These calculated values have been blurred a little, so none is exact

We ran approximate HSE06 on the first-neighbour pair formed by a vacancy on the O sublattice and As occupying one Si site in low quartz (SiO2) (remark: the host may rearrange around As_Si–v_O(+1)) and found that its pair binding energy (As_Si(+1) + v_O(0) → As_Si–v_O(+1)) is 2.92 eV.
We ran approximate HSE06 on N at a Si site paired with S in place of one Si atom in diamond cubic Si and found that its pair binding energy for a Fermi level at mid-gap is 2.43 eV.
We ran approximate HSE06 on the As vacancy immediately neighbouring one Te atom in place of a host As atom in zinc-blende GaAs (space group F-43m) (remark: the host may rearrange around Te_As–v_As(0); Te_As–v_As can rearrange into a lower defect; v_As can rearrange into a lower defect) and found that its pair binding energy (Te_As(+1) + v_As(-1) → Te_As–v_As(0)) is 0.64 eV.
When Al replacing a Zn atom next to a P atom occupying a Te site in zinc-blende ZnTe is calculated with approximate HSE06, the binding energy with the Fermi level at the conduction band's bottom is 0.98 eV.
We ran approximate HSE06 on Zn on Ga's site next to Zn on Ga's site in zinc-blende GaP and found that its binding energy of the -2 complex is -0.48 eV.
When the Be_B-V_N complex in cubic BN is calculated with approximate HSE06 (remark: v_N can rearrange into a lower defect), the binding energy (attraction positive) for Be_B(-1) + v_N(+3) → Be_B–v_N(+2) is 2.46 eV.
When the As_N-Li_i complex in wurtzite GaN (space group P63mc) is calculated with approximate HSE06, the neutral complex dissociation energy is -0.16 eV.
We ran approximate HSE06 on a complex of a S_O substitution and a N_i interstitial in monoclinic HfO2 (space group P21/c) (remark: S_O–N_i(+8) may not be converged; S_O–N_i can rearrange into a lower defect; S_O(+8) may not be converged; N_i can rearrange into a lower defect; a level of S_O–N_i may be missing) and found that its pair binding energy for a Fermi level at the host's own trapped hole's level is -3.46 eV.
We ran approximate HSE06 on the Hf_Si-Si_N pair in β-Si3N4 (remark: Hf_Si–Si_N(+4) may not be converged) and found that its complex binding energy, Hf_Si(0) + Si_N(+2) + 2 h⁺ → Hf_Si–Si_N(+4) is 3.18 eV.
When magnesium in place of one aluminum atom paired with a missing nitrogen atom in w-AlN is calculated with approximate HSE06, the stabilization energy of the pair in Mg_Al(-1) + v_N(-1) → Mg_Al–v_N(-2) is 0.21 eV.
We ran approximate HSE06 on the nearest-neighbour pair of a single O vacancy and Hf substituting for Al in rhombohedral LaAlO3 (space group R-3c) and found that its binding energy (positive if they attract) (Hf_Al(+1) + v_O(0) + e⁻ → Hf_Al–v_O(0)) is 0.15 eV.
We ran approximate HSE06 on the nearest-neighbour pair of a single Hf vacancy and a single F atom replacing O in HfSiO4 (space group I41/amd) and found that its binding energy (attraction positive) for F_O(+1) + v_Hf(-2) → F_O–v_Hf(-1) is 2.1 eV.